These calculated values have been blurred a little, so none is exact

We ran approximate HSE06 on the interstitial He atom carrying total charge 0 in YF3 (space group Pnma) (orthorhombic) and found that its diffusion barrier (along [0 1 0]) is 1.07 eV. We ran approximate r2SCAN on the +5 state of interstitially diffusing P in HfSiO4 (zircon-type) (remark: r2SCAN's barrier changed by -0.31 eV from the smaller supercell to the larger, so it may not be converged in the cell's size; In r2SCAN a form with the displaced host atom further from the guest, or the host further rearranged, lies up to 0.6 eV below the lowest compact form) and found that its diffusion barrier (along [0 0 1]) is 1.38 eV. We ran approximate r2SCAN on interstitial Ge with charge +4 in TiO2 (rutile) (remark: The test that the top is a first-order saddle didn't settle) and found that its diffusion barrier (along [0 0 1]) is 0.09 eV. When Ti_i with charge +2 in InGaAs2 (space group P-4m2) (ordered zinc-blende, unpaired electrons: 2) is calculated with approximate r2SCAN, the migration barrier (within the (0 0 1) plane) is 0.42 eV. When interstitially diffusing Br in charge state +1 in HfO2 (space group P21/c) (monoclinic) is calculated with approximate HSE06, the diffusion barrier (within the (1 0 0) plane) is 2.15 eV. We ran approximate r2SCAN on Sb_i [+5] in Y2O3 (bixbyite) (remark: r2SCAN's barrier changed by -0.42 eV from the smaller supercell to the larger, so it may not be converged in the cell's size; In r2SCAN a form with the displaced host atom further from the guest, or the host further rearranged, lies up to 0.3 eV below the lowest compact form) and found that its diffusion barrier (in all three dimensions) is 1.91 eV. We ran approximate r2SCAN on vacancy-mediated chlorine diffusion in ZnTe (space group F-43m) (zinc-blende, on Te's site, paired with a vacancy of Te, charge +1) and found that its migration energy (in all three dimensions) is 2.05 eV. We ran approximate r2SCAN on the Fe interstitial in charge state +1 in zinc-blende GaAs (unpaired electrons: 3) (remark: The search reached its limit of time before it had tried every likely hop, so a lower path is likelier than usual) and found that its migration barrier (in all three dimensions) is 0.23 eV. We ran approximate r2SCAN on B migration by the interstitial mechanism in ZnO (space group P63mc) (wurtzite, charge +3) and found that its migration barrier (within the (0 0 1) plane) is 1.29 eV. We ran approximate r2SCAN on Hf migration by the interstitial mechanism in C (space group Fd-3m) (diamond-cubic, charge 0) and found that its migration energy (in all three dimensions) is 3.46 eV. When the 0 state of C substituting N and migrating via a N vacancy in BN (hexagonal) is calculated with approximate r2SCAN, the activation energy for migration (in all three dimensions) is 5.85 eV. We ran approximate r2SCAN on the interstitial C atom in hcp Co and found that its migration barrier (within the (0 0 1) plane) is 1.17 eV. When He in interstitial configuration [0] in ZnS (zinc-blende) is calculated with approximate r2SCAN, the rate-limiting migration barrier (in all three dimensions) is 0.7 eV. We ran approximate r2SCAN on interstitially diffusing Br in the -1 charge state in WS2 (space group P63/mmc) (bulk 2H) (remark: r2SCAN's barrier changed by -0.40 eV from the smaller supercell to the larger, so it may not be converged in the cell's size) and found that its migration energy (within the (0 0 1) plane) is 1.54 eV. We ran approximate r2SCAN on mobile interstitial As in charge state +3 in rock-salt MgO and found that its activation energy for migration (in all three dimensions) is 1.79 eV. We ran approximate HSE06 on Cr on interstitial sites in the +2 charge state in GeO2 (space group P3121) (α-quartz, unpaired electrons: 4) and found that its diffusion barrier (along [0 0 1]) is 0.6 eV.